# Machine-learning estimates for possibly hypothetical materials (not calculations)

Compound & Symmetry & Functional & Birefringence Δn at 589 nm \\
\hline
NaGdCuO$_{3}$ & C2/m & ML-r²SCAN shifted to the HSE06 gap & 0.6 \\
Cs4MnO4 & P-1 & ML-r²SCAN+U shifted to the HSE06 gap & 0.12 \\
C$_{6}$H$_{2}$O$_{2}$F$_{4}$ & P2$_{1}$/c & ML-r²SCAN+rVV10 shifted to the HSE06 gap & 0.4 \\
MgGa2Se2Br2 & Cm & ML-r²SCAN+rVV10 shifted to the HSE06 gap & 0.12 \\
La4Nd6Ni5O20 & Cccm & ML-r²SCAN+U shifted to the HSE06 gap & 0.05 \\
BaSr$_{3}$F$_{8}$ & P1 & ML-r²SCAN shifted to the HSE06 gap & 0.0016 \\
CdRhF$_{6}$ & R$\bar{3}$ & ML-r²SCAN shifted to the HSE06 gap & 0.10 \\
TlAg(SiO$_{3}$)$_{2}$ & R$\bar{3}$ & ML-r²SCAN shifted to the HSE06 gap & 0.06 \\
Rb$_{2}$TeO$_{4}$ & Fddd & ML-r²SCAN shifted to the HSE06 gap & 0.021 \\
Tl$_{2}$CdSnSe$_{4}$ & I$\bar{4}$2m & ML-r²SCAN+rVV10 shifted to the HSE06 gap & 0.3 \\
MgIn4S7 & P-3m1 & ML-r²SCAN+rVV10 shifted to the HSE06 gap & 0.14 \\
Cs$_{2}$NaBa$_{2}$F$_{7}$ & P$\bar{1}$ & ML-r²SCAN+U shifted to the HSE06 gap & 0.006 \\
FrNiMgF$_{6}$ & Imma & ML-r²SCAN+U shifted to the HSE06 gap & 0.11 \\
Cs7GeSbPb2O10 & Pc & ML-r²SCAN shifted to the HSE06 gap & 0.03 \\
SrScBTe$_{4}$ & P1 & ML-r²SCAN shifted to the HSE06 gap & 0.5 \\
LiBeCoF6 & P21/c & ML-r²SCAN+U shifted to the HSE06 gap & 0.05 \\
Ca$_{2}$LuMg$_{2}$O$_{2}$F$_{7}$ & P2$_{1}$/m & ML-r²SCAN shifted to the HSE06 gap & 0.03 \\
CsRbTi$_{2}$S$_{8}$ & P2$_{1}$/c & ML-r²SCAN shifted to the HSE06 gap + SOC & 0.6 \\
CsHSOF$_{4}$ & P2$_{1}$ & ML-r²SCAN shifted to the HSE06 gap & 0.04 \\
In$_{2}$BrF & P2$_{1}$/m & ML-r²SCAN+rVV10 shifted to the HSE06 gap & 1.0 \\
La$_{3}$SnGaS$_{7}$ & P6$_{3}$ & ML-r²SCAN shifted to the HSE06 gap & 0.04 \\
Fe2TiW3(SO4)6 & P1 & ML-r²SCAN+U shifted to the HSE06 gap & 0.13 \\
Rb4Be3O5 & C2/c & ML-r²SCAN shifted to the HSE06 gap & 0.03 \\
Fr2K2PtS4 & C2/m & ML-r²SCAN shifted to the HSE06 gap & 1.0 \\